Approximate values from a learned model for real and hypothetical materials

Formula	Space group	System	Theory	Remark	Result
NbCrAlB2	#15	-	ML-DFT-PBEsol	-	formation energy -0.57 eV per atom
YInZn2	Fm-3m	-	ML-DFT-r2SCAN	-	resistivity at 300 K 15.4 μΩ cm
Y3Sc2Bi5O15	#62	-	ML-r2SCAN+U+rVV10, with HSE06's ε∞	-	static dielectric constant 26.6
Sb (0001) on CuGaO2 (01-12)	-	-	ML-r2SCAN+rVV10 with HSE06 band edges	this method failed a lab check	electron barrier 0.97 eV
Sb2Te3 monolayer in contact with Ag (111)	-	-	ML-r2SCAN+rVV10	-	unrelaxed work of separation 0.83 J/m²
Np3Se4	#220	-	ML-r2SCAN+rVV10	-	mean linear thermal expansion at 300 K 14.3 ppm/K
Nb3WMo2	#74	-	ML-DFT-r2SCAN	-	predicted band gap 0.00 eV
Zn3PBr2Cl	#6	-	ML-HSEsol	without LO-TO splitting	highest zone-center phonon frequency 415 cm⁻¹
BaYCuO3	#63	Ba interstitial, under the most favorable growth conditions for the defect	ML-r2SCAN with HSE06 band edges	further charges may be stable	formation energy with Fermi level in mid gap 4.64 eV
Mg2TiWN4	#119	-	ML-DFT-HSE06	-	predicted band gap 0.00 eV
Ba2CaNa3Tl4	#115	-	ML-DFT-r2SCAN	-	formation energy -0.33 eV per atom
PdSe2 monolayer in contact with Ag (110)	-	-	ML-r2SCAN+rVV10 with HSE06 band edges	this method failed a lab check	electron barrier 0.69 eV